The numbers that follow are not calculations or measurements: all are machine-learned estimates of what the specified method would give. Some random noise has been added.

The short answer is that the ML-predicted HSE06 binding energy (neutral pair relative to its separate neutral parts, positive if bound) for the nearest-neighbour pair of Ag at an interstitial site and Br substituting for O in SiO2 is -0.4 eV.
Applied to a vacant O site in orthorhombic Si2N2O after capturing an interstitial H atom, ML-predicted HSE06 gives the binding energy (drop in energy from two distant neutral defects to one neutral pair) as about 2.95 eV.
For the neutral binding energy (referenced to the two isolated neutral defects, positive if pairing is favoured) for the Pd_Ge substitutional defect next to the Ru interstitial in rutile GeO2, the ML-predicted HSE06 value is 3.0 eV.
If you need the defect-pair binding energy for the first-neighbour pair formed by the B_Sc substitutional defect and an interstitial Ag atom in bixbyite Sc2O3 (remark: all defects neutral), ML-predicted HSE06 gives 2.7 eV.
Density functional theory with ML-predicted HSE06 puts the association energy (energy released on pairing, with all species neutral) for InGaAs2 (P-4m2) with an extra C atom between lattice sites sitting right next to Cu substituting for Ga at about 1.6 eV.
For a system consisting of the first-neighbour pair formed by the Ru interstitial and Ru at a site normally held by Hf in monoclinic HfO2, the ML-predicted HSE06 association energy (energy released on pairing, with all species neutral) is 4.5 eV.
The pair binding energy (neutral charge states, negative if unbound) for the first-neighbour pair formed by one Sc atom in place of a host Ga atom and C on the As sublattice in In0.5Ga0.5As, with In and Ga in alternate (001) planes (the real alloy is mostly random), according to ML-predicted HSE06, is 0.73 eV.
We consider a defect pair in zinc-blende GaSb with an extra Mn atom between lattice sites next to the W_i defect, for which the ML-predicted HSE06 pair binding strength (energy by which the neutral pair lies below its separate neutral constituents) is about 1.57 eV.
For the nearest-neighbour pair of a single Cu atom replacing B and O at a site normally held by N in bulk hexagonal BN, the ML-predicted HSE06 binding energy (drop in energy from two distant neutral defects to one neutral pair) is 5.18 eV.
In the ML-predicted HSE06 description of one C atom in place of a host Te atom paired with the N-on-Te substitution at nearest-neighbour distance in CdTe (remark: all defects neutral), the binding energy is -0.2 eV.
Question: For one As atom in place of a host O atom adjacent to one Li atom in place of a host Zn atom in wurtzite ZnO, what is the pair binding strength (energy by which the neutral pair lies below its separate neutral constituents) in ML-predicted HSE06? Answer: about 0.8 eV.
This section concerns the 1NN complex of Zn at an interstitial site with Sn occupying one Hf site in hafnon, HfSiO4, whose binding energy (neutral pair relative to its separate neutral parts, positive if bound) in ML-predicted HSE06 is 1.10 eV.
The ML-predicted HSE06 neutral-pair binding energy for As at a site normally held by S paired with the Te-on-S substitution at nearest-neighbour distance in ZnS (F-43m) is about 0.5 eV.
The table lists the ML-predicted HSE06 pair binding energy (energy of the isolated neutral defects minus that of the neutral pair) for the nearest-neighbour configuration of an adsorbed Ti atom and an adsorbed Au atom in monolayer WSe2 as 2.77 eV.
For the 1NN complex of Pt at an interstitial site with Sc occupying one Mg site in rock-salt MgO, ML-predicted HSE06 gives the binding energy (separated minus paired, all defects neutral) as about 1.7 eV.
In ML-predicted HSE06, the pair binding energy (neutral charge states, negative if unbound) associated with a single Cr atom replacing N and an empty O lattice site on neighbouring sites in orthorhombic Si2N2O is 2.8 eV.
For the Co_B substitutional defect next to one H atom in place of a host As atom in BAs (remark: all defects neutral), the ML-predicted HSE06 pairwise binding energy is 2.6 eV.
